Estimates, from a fitted model

# ML-estimated volume per atom [Å³ per atom]; ML-estimated highest phonon frequency [meV]
MnC4NO4 = 15.85 262
B4Ir4Er = 12.09 95.1
Li6ScC5O7 = 10.44 202
Gd2Lu4Co3S12 = 20.0 44.8
Sr2SnGeO6 = 12.21 100.0
erbium gallium carbide ErGa2C2 = 13.45 85.3
YRh2B2C = 12.22 150
silver barium holmium selenide AgBaHoSe3 = 26.5 22.4